Within ML-DFT (r2SCAN), beta-bismuth tantalate is found to have an electronic part of the relative permittivity (εel) of 5.54.

Within ML-r²SCAN and HSE06, Li3AlN2 [Ibam] is found to have an electronic part of the relative permittivity (εel) of 4.06.

LaYSe4O11 [P4cc, no. 103] was studied in ML-hybrid DFT (HSE06), where its electronic part of the relative permittivity (εel) equals 3.29.

Ca6Se5S [C2/c, no. 15] was studied in ML-hybrid DFT (HSE06), where its electronic part of the relative permittivity (εel) equals 4.88.

Within ML-hybrid DFT (HSE06), LuLa2S4I [P4/mmm] is found to have an electronic part of the relative permittivity (εel) of 5.79.

C10H9ClO3 [P-1, no. 2] was studied in ML-hybrid DFT (HSE06), where its electronic part of the relative permittivity (εel) equals 2.87.

C8H20AuClN4O2 [C2/c] was studied in ML-hybrid DFT (HSE06), where its electronic part of the relative permittivity (εel) equals 2.64.

CsAl3P6O20 [Aea2] was studied in ML-hybrid DFT (HSE06), where its electronic part of the relative permittivity (εel) equals 2.31.

SbAs7S10 [P21/m] was studied in ML-DFT (r2SCAN), where its electronic part of the relative permittivity at the r²SCAN level equals 7.19.

Mo7W4AuSe8S16 [P21/c, no. 14] was studied in ML-DFT (r2SCAN), where its electronic part of the relative permittivity at the r²SCAN level equals 11.7.

Within ML-HSE06, on the structure from r²SCAN+U, C4H12CoO9 [Cc, no. 9] is found to have an electronic part of the relative permittivity (εel) of 2.40.

Within ML-r²SCAN and r²SCAN+rVV10, Sr10Sn15S24O16 [R-3m, no. 166] is found to have an electronic part of the relative permittivity (εel) of 4.83.

Within ML-r²SCAN+U and HSE06, Sr2UMoO6 [P21/c] is found to have an electronic part of the relative permittivity (εel) of 4.62.

Within ML-DFT (r2SCAN), SnC12N2F12 [P-3] is found to have an electronic part of the relative permittivity at the r²SCAN level of 2.55.

Within ML-DFT (r2SCAN), TlLaS2 [R-3m, no. 166] is found to have an electronic part of the relative permittivity at the r²SCAN level of 6.36.

Within ML-hybrid DFT (HSE06), Ba4Hf11S26 [P1, no. 1] is found to have an electronic part of the relative permittivity (εel) of 6.12.

NaTa2Nb2AgO11 [P21, no. 4] was studied in ML-hybrid DFT (HSE06), where its electronic part of the relative permittivity (εel) equals 4.84.

Within ML-r²SCAN+U and HSE06, NiMoO4 (nickel molybdate) [Cmcm, no. 63] is found to have an electronic part of the relative permittivity (εel) of 3.89.

Within ML-hybrid DFT (HSE06), RbNd2CuS4 [Cmcm, no. 63] is found to have an electronic part of the relative permittivity (εel) of 5.42.

Within ML-hybrid DFT (HSE06), CsRbNaSb [P-3m1, no. 164] is found to have an electronic part of the relative permittivity (εel) of 6.04.

Within ML-hybrid DFT (HSE06), SrMnTi2O6 [P42mc, no. 105] is found to have an electronic part of the relative permittivity (εel) of 5.31.

Within ML-hybrid DFT (HSE06), Cs2UF6 [P-3m1, no. 164] is found to have an electronic part of the relative permittivity (εel) of 2.25.

Cs2Y3Er2Zn2Ag3Te12 [P2221, no. 17] was studied in ML-DFT (r2SCAN), where its electronic part of the relative permittivity (εel) equals 7.44.

Within ML-hybrid DFT (HSE06), PbC2(BO3)2 [R-3] is found to have an electronic part of the relative permittivity (εel) of 3.15.